Surrogate-model predictions

Crystal	Method	Ideal work of separation [J/m2]
F-43m AlAs(110) on Pmc21 InGaN2(100) [wurtzite (11-20)]	estimated r2SCAN+rVV10	1.44
Al(100) [Fm-3m]/PdGe(011) [Pnma]	estimated r2SCAN+rVV10	1.99